Machine-learning estimates, not calculations

ML-HSE06 predicts that substitutional beryllium on the zirconium sublattice paired with an extra, interstitial nitrogen atom in monoclinic ZrO2 in P21/c has a charge-conserving binding energy for Be_Zr(0) + N_i(+3) → Be_Zr–N_i(+3) of 3.16 eV. estimated HSE06 gives a nearest-neighbor pair of Zn in place of one Ga atom and a N_O substitution in InGaZnO4 in P2/m (an ordered alloy) a binding energy of the complex formed via N_O(+4) + Zn_Ga(-1) → N_O–Zn_Ga(+3) of 2.24 eV. ML-estimated HSE06 gives Mg on Y's site next to interstitial O in bixbyite Y2O3 a pair binding energy (Mg_Y(0) + O_i(+1) → Mg_Y–O_i(+1)) of 1.2 eV. estimated HSE06 gives a complex of a Be atom occupying a Ti site and substitutional Zr on the Ti sublattice in anatase TiO2 a binding energy (positive if they attract) (Fermi level at mid-gap) of 0.06 eV.